Surrogate-model predictions

| formula | system | method | E_bind (Niᵢ³⁺ + Oᵢ⁰ ⇌ (Niᵢ–Oᵢ)³⁺, positive = bound) [eV] |
|---|---|---|---|
| m-hafnium oxide | nickel–oxygen complex (Niᵢ–Oᵢ) | ML-HSE06 | 0.29 |